These calculated values have been blurred a little, so none is exact

Si, substitutional indium dopant neighboring a substitutional platinum dopant / approximate HSE06 hybrid DFT / transition level above valence band (0/-1): 0.83 eV
β-Ga2O3 [C2/m, #12], migration of the copper interstitial, q = +1 / approximate r2SCAN meta-GGA / migration barrier (along [0 1 0]): 0.05 eV
4H-SiC, boron dopant on a silicon site neighboring a beryllium dopant on a silicon site / approximate HSE06 hybrid DFT / binding energy (positive if they attract) (B_Si(-1) + Be_Si(0) → B_Si–Be_Si(-1)): 0.79 eV
monoclinic HfO2, barium dopant on a hafnium site neighboring a sulfur dopant on an oxygen site / approximate HSE06 hybrid DFT / binding energy (positive if they attract) (Ba_Hf(-2) + S_O(0) → Ba_Hf–S_O(-2)): 0.9 eV
corundum (Al2O3), silicon dopant on an aluminum site neighboring the aluminum vacancy / approximate HSE06 hybrid DFT (remark: Si_Al–v_Al(+2) can rearrange into a lower defect; the host may rearrange around Si_Al–v_Al(+2); Si_Al–v_Al can rearrange into a lower defect; the host may rearrange around v_Al(+1); v_Al can rearrange into a lower defect) / binding energy (positive if they attract) (Si_Al(+1) + v_Al(+1) → Si_Al–v_Al(+2)): 0.47 eV
HfZrO4 [Pc], Mg on Hf's site next to Ta on Hf's site, an ordered alloy / approximate HSE06 hybrid DFT (remark: the host may rearrange around Mg_Hf–Ta_Hf(+2); the host may rearrange around Mg_Hf–Ta_Hf(+1)) / transition level below conduction band (+2/+1): 4.46 eV
GaN, calcium dopant on a gallium site neighboring a fluorine dopant on a nitrogen site / approximate HSE06 hybrid DFT / binding energy (positive if they attract) (Ca_Ga(-1) + F_N(+2) → Ca_Ga–F_N(+1)): 2.1 eV
beta-Si3N4 [P63/m], P on Si's site next to Si on N's site / approximate HSE06 hybrid DFT (remark: some electrons of P_Si–Si_N(-3) may be the host's own; some electrons of P_Si–Si_N(-4) may be the host's own; P_Si–Si_N(-4) may not be converged; P_Si–Si_N can rearrange into a lower defect; the host may rearrange around P_Si–Si_N(-4)) / transition level below conduction band (-3/-4): 0.82 eV